Machine-learning estimates, not calculations

ZnTe in F-43m, Hf migration by the interstitial mechanism, zinc-blende, charge +4
functional: ML-predicted r2SCAN
migration barrier: 1.76 eV